Properties predicted by machine learning for real and hypothetical materials.

We ran ML-HSE06 with spin–orbit coupling on GaAs1−xSbx (x = 0.375)/GaAs1−xSbx (x = 0.125) (substrate: AlAs0.25Sb0.75(110)) (remark: this method failed a lab check) and found that its conduction band offset ΔEc (positive if lower in the first layer) is -0.21 eV.